Values estimated by a neural network for materials that may not exist (not first-principles results)

Calculations on a dilute Tc solute in cubic Nb (niobium) (Im3̄m) with ML-r2SCAN meta-GGA yield a solution energy relative to the elemental solute of -0.72 eV.

With ML-r2SCAN meta-GGA, we obtain for Pd3Au on amorphous ZrO2 (remark: a learned potential made the glass; this method failed a lab check) an EWF of 4.95 eV.

With ML-r2SCAN+rVV10 with HSE06 band edges, we obtain for monolayer WSi2N4 on AuIn2(111) (remark: this method failed a lab check) an electron Schottky barrier of 0.87 eV.

With ML-r2SCAN meta-GGA, we obtain for orthorhombic CaZrCu₃ (Cmcm) an unscreened plasma frequency of 3.53 eV.